Machine-learning estimates, not calculations

ML-predicted r²SCAN+rVV10 predicts that TaO₂(110) (P4₂/mnm) with a Pt(100) (Fm-3m) overlayer has a work of separation of 2.4 J/m².
ML-predicted r²SCAN+rVV10 predicts that Imma NiFe2O4(100) [spinel (110)] on F-43m CdSe(110) has a work of separation of 1.2 J/m².